Estimated by a model fitted to DFT

Li(110) on Ta2Si(112) (CuAl2 structure) / ML-r²SCAN+rVV10 (remark: this method has passed no lab check, and failed one on pairs that react) / work of separation 2.12 J/m²
Si(111)/ZrS2(0001) / ML-r²SCAN+rVV10 / work of separation 1.35 J/m²
Cu(100)/Zr5Te4(110) / ML-r²SCAN+rVV10 / work of separation 1.67 J/m²
RhTe(10-10)/CoGe2(201) / ML-r²SCAN+rVV10 / work of separation 1.33 J/m²
I4/mcm Ir3Si(001) on P-31m PbSb2O6(10-12) / ML-r²SCAN+rVV10 (remark: this method failed a lab check: work of separation) / work of separation 2.3 J/m²
Ti(10-11)/MoSi2(110) / ML-r²SCAN+rVV10 / work of separation 4.45 J/m²
Fe(110)/PtAl(110) / ML-r²SCAN+rVV10 / work of separation 3.52 J/m²
CoSn2(101)/HfB12(110) / ML-r²SCAN+rVV10 / work of separation 2.57 J/m²
PdHg(101)/AlN(10-10) / ML-r²SCAN+rVV10 (remark: this method failed a lab check: work of separation) / work of separation 1.79 J/m²
MgGeO3(11-1)/BaO2H2(001) / ML-r²SCAN+rVV10 / work of separation 1.46 J/m²
SrHfO3(010)/rhombohedral CuAlO2(01-12) / ML-r²SCAN+rVV10 / work of separation 1.77 J/m²
MnF2(100)/ScF3(110) / ML-r²SCAN+rVV10 / work of separation 0.93 J/m²
HoTl(100)/cubic C(111) / ML-r²SCAN+rVV10 (remark: this method failed a lab check: work of separation) / work of separation 4.43 J/m²
PdGe(011)/Mo3Ga(111) / ML-r²SCAN+rVV10 / work of separation 3.69 J/m²
CrB4(100)/BaO(100) / ML-r²SCAN+rVV10 (remark: this method failed a lab check: work of separation) / work of separation 2.14 J/m²
Fddd TiSi2(001) on P4/nmm LaOF(001) / ML-r²SCAN+rVV10 (remark: this method failed a lab check: work of separation) / work of separation 1.49 J/m²